Calculated results with some random noise added

{"compound": "Hf0.5Zr0.5O2 in hafnia's polar orthorhombic form, with Hf and Zr in alternate (001) planes", "system": "C occupying one O site in the first coordination shell of the Sr-on-Hf substitution", "method": "approximate HSE06", "remark": "C_O–Sr_Hf(+4) may not be converged; the host may rearrange around C_O(+6); C_O(+6) may not be converged", "binding energy (positive if they attract) (C_O(+6) + Sr_Hf(-2) → C_O–Sr_Hf(+4)) [eV]": 2.74}
{"compound": "baddeleyite-type HfO2", "system": "Sr_Hf-H_i complex", "method": "approximate HSE06", "stabilization energy of the pair in Sr_Hf(-2) + H_i(-1) → Sr_Hf–H_i(-3) [eV]": 0.22}
{"compound": "crystalline InGaZnO4, with Ga and Zn ordered in rows", "system": "nearest-neighbor pair of a F_i interstitial and substitutional Al on the Ga sublattice", "method": "approximate HSE06", "remark": "Al_Ga–F_i can rearrange into a lower defect; F_i can rearrange into a lower defect", "fixed-charge binding energy (q = 0) [eV]": -0.21}
{"compound": "tetragonal SrTiO3", "system": "La on Sr's site next to Nb on Ti's site", "method": "approximate HSE06", "remark": "sensitive to the host's soft mode; the perfect host can distort, which the reference lacks", "binding energy (positive if they attract) (between neutral defects) [eV]": -0.39}
{"compound": "silicon", "system": "S on Si's site next to interstitial C", "method": "approximate HSE06", "remark": "S_Si–C_i can rearrange into a lower defect", "fixed-charge binding energy for S_Si(+1) + C_i(0) → S_Si–C_i(+1) [eV]": 2.45}
{"compound": "α-Al2O3", "system": "single N atom replacing O in the first coordination shell of the Cu interstitial", "method": "approximate HSE06", "pair binding energy at total charge +3 [eV]": 0.25}
{"compound": "rhombohedral LaAlO3", "system": "single Al vacancy and the Hf_Al substitutional defect side by side", "method": "approximate HSE06", "remark": "the host may rearrange around Hf_Al–v_Al(+1)", "fixed-charge binding energy (q = +1) [eV]": 0.1}
{"compound": "hexagonal La2O3", "space_group": "P-3m1", "system": "one Al atom in place of a host La atom as a nearest neighbour of a vacancy on the O sublattice", "method": "approximate HSE06", "energy released by the reaction Al_La(0) + v_O(+1) → Al_La–v_O(+1) [eV]": -0.03}
{"compound": "bixbyite In2O3", "system": "O_i interstitial beside Zr on the In site", "method": "approximate HSE06", "binding energy (positive if they attract) (Zr_In(+1) + O_i(+1) → Zr_In–O_i(+2)) [eV]": 0.03}
{"compound": "fluorite CaF2", "system": "oxygen in place of one fluorine atom beside substitutional oxygen on the fluorine sublattice", "method": "approximate HSE06", "fixed-charge binding energy (q = -2) [eV]": -0.91}
{"compound": "monoclinic Ga2O3", "system": "Fe_Ga-N_O pair", "method": "approximate HSE06", "association energy for Fe_Ga(0) + N_O(+1) → Fe_Ga–N_O(+1) [eV]": -0.11}
{"compound": "wurtzite ZnO", "space_group": "P63mc", "system": "single Ga atom replacing Zn paired with an extra H atom between lattice sites at nearest-neighbour distance", "method": "approximate HSE06", "binding energy, neutral complex from neutral partners [eV]": -0.89}